# Output of a DFT surrogate for known or invented materials

With ML-r2SCAN, we obtain for Sr₉GdMo₃WN₁₅ (space group P222₁) a direction-averaged coefficient of linear thermal expansion (CLTE) at room temperature of 9.6 ppm/K.

With ML-r2SCAN with HSE06 band edges, we obtain for Eu_Pt in CaPtTeO₆ (space group P3̄1c) (remark: further charges may be stable) a (1+/0) defect level above the top of the valence band of 1.07 eV.

With ML-r2SCAN+rVV10 with HSE06 band edges, we obtain for As_S in Rb₂Y₂PaS₆ (space group C2/m) (in the growth that favours it most) (remark: further charges may be stable) a defect formation energy E^f for a mid-gap Fermi level of 1.03 eV.

Calculations on monoclinic hexaindium heptasulfide (001) on a D022 NbGa₃(112) substrate with ML-r2SCAN+rVV10 (remark: this method failed a lab check) yield an interfacial work of separation of 1.12 J/m².

With ML-r2SCAN, from the Fermi surface, we obtain for Ti2CrNi (space group Fm-3m) a mean intraband plasma frequency of 3.50 eV.

Calculations on the (111) surface of Mg₃AgZn₂ (space group P4/mmm) with ML-r2SCAN yield an E_ads of HCOO (r2SCAN) of -2.87 eV.

Calculations on hexagonal yttrium diboride (112̄0) on top of monoclinic Ag₂SiS₃(001) with ML-r2SCAN+rVV10 with HSE06 band edges (remark: this method failed a lab check) yield an Ec − EF at the interface of 0.72 eV.

Calculations on ScZn12 on ZnTe(001) with ML-r2SCAN with HSE06 band edges (remark: this method failed a lab check) yield an Ec − EF at the interface of 0.96 eV.

Calculations on Ca₁₀CoCr₉O₄₀ (space group I4̄m2) with ML-r2SCAN+U yield an E_f of -2.31 eV/atom.

Calculations on Pmmn Cu3Al(001) on P6/mmm ThIr5(11-21) with ML-r2SCAN+rVV10 (remark: this method failed a lab check) yield an interfacial work of separation of 3.94 J/m².

Calculations on the (20-1) surface of K3Na2Li4B3N6 (space group Cm) (from the bulk band edges) with ML-HSE06 yield a valence band maximum below the vacuum level of 2.85 eV.

With ML-HSE06 with spin–orbit coupling, we obtain for the GaAsSb (Sb fraction 0.9375)/AlGaSb (Al fraction 0.4375) heterojunction, pseudomorphic on GaAs₀.₉₃₇₅P₀.₀₆₂₅(001) (remark: this method failed a lab check) a valence-band edge of the first layer above that of the second layer of 0.15 eV.